# Approximate values from a learned model for materials that may not exist (not first-principles results)

With ML-r²SCAN, we obtain for crystalline Hf3YN4 on an a-SiO2 substrate (remark: a learned potential made the glass; this method failed a lab check) a gate electrode EWF of 4.21 eV. With ML-r²SCAN, we obtain for largely disordered Ca3Ni on an a-HfO2 substrate, interfacial oxygen 2 nm⁻² (remark: a learned potential made the glass; this method failed a lab check) a gate electrode EWF of 3.35 eV. Calculations on PtRh on an a-HfO2 substrate with ML-r²SCAN (remark: a learned potential made the glass; this method failed a lab check) yield a gate electrode EWF of 4.94 eV. With ML-r²SCAN, we obtain for Mg3Ir on amorphous ZrO2 with 7 O/nm² between them (remark: a learned potential made the glass; this method failed a lab check) a gate electrode EWF of 3.65 eV. With ML-r²SCAN, we obtain for NbZn on an a-SiO2 substrate (remark: a learned potential made the glass; this method failed a lab check) a gate electrode EWF of 4.01 eV. Calculations on crystalline NiPt on an a-HfO2 substrate, interfacial oxygen 7 nm⁻² with ML-r²SCAN (remark: a learned potential made the glass; this method failed a lab check) yield a gate electrode EWF of 6.10 eV. Calculations on Mg3Au on an a-SiO2 substrate with ML-r²SCAN (remark: a learned potential made the glass; this method failed a lab check) yield a gate electrode EWF of 3.37 eV. With ML-r²SCAN, we obtain for crystalline Zn on an a-Al2O3 substrate, interfacial oxygen 2 nm⁻² (remark: a learned potential made the glass; this method failed a lab check) a gate electrode EWF of 4.58 eV.